Machine-learning estimates for real and hypothetical materials.

[ML-r2SCAN+rVV10] BaZrO3(100) (Pm-3m) covered by ScPt(110) (Pm-3m) (remark: this method failed a lab check): W_sep = 1.76 J m-2
[ML-r2SCAN+rVV10] HgCdTe2(100) (P-4m2) [zincblende (110)] covered by CrSBr(001) (Pmmn) (remark: this method failed a lab check): W_sep = 0.14 J m-2
[ML-r2SCAN+rVV10] P-1 Ca2V2O7(001) on Fd-3m CoCr2O4(100) (remark: this method failed a lab check): W_sep = 1.80 J m-2
[ML-r2SCAN+rVV10] Sb2Se3(100) (Pnma) covered by In(110) (I4/mmm) (remark: this method failed a lab check): W_sep = 0.41 J m-2
[ML-r2SCAN+rVV10] BP(111)B (F-43m) covered by LaSF(001) (P4/nmm) (remark: this method failed a lab check): W_sep = 0.90 J m-2
[ML-r2SCAN+rVV10] Ca2SnO4(101) (Pbam) covered by As2Se3(010) (P21/c) (remark: this method failed a lab check): W_sep = 0.58 J m-2
[ML-r2SCAN+rVV10] GaSe(0001) (P-6m2) covered by AlGaAs2(100) (P-4m2) [zincblende (110)] (remark: this method failed a lab check): W_sep = 0.22 J m-2
[ML-r2SCAN+rVV10] Al2O3(11-23) (R-3c) covered by Zr3GeO8(101) (I-42m) (remark: this method failed a lab check): W_sep = 2.71 J m-2
[ML-r2SCAN+rVV10] Pbam PbZrO3(100) on I-4 Cu2ZnSnS4(001), fit 3 (remark: this method failed a lab check): W_sep = 0.89 J m-2
[ML-r2SCAN+rVV10] La(111) (Fm-3m) covered by Mo5Ge3(100) (I4/mcm) (remark: this method failed a lab check): W_sep = 2.76 J m-2
[ML-r2SCAN+rVV10] Cu(100) (Fm-3m) covered by CsF(100) (Fm-3m) (remark: this method failed a lab check): W_sep = 0.51 J m-2
[ML-r2SCAN+rVV10] La(0001) (P63/mmc) covered by Ni2In3(10-10) (P-3m1) (remark: this method failed a lab check): W_sep = 2.63 J m-2